Machine-learning estimates, not calculations

| compound | method | work of separation W_sep [J m⁻²] |
|---|---|---|
| HoTl(111) [Pm-3m]/CoAl(111) [Pm-3m] junction | estimated r2SCAN+rVV10 | 3.45 |
| InGaO3(10-12) [P63/mmc]/Si(111) [Fd-3m] junction | estimated r2SCAN+rVV10 | 2.39 |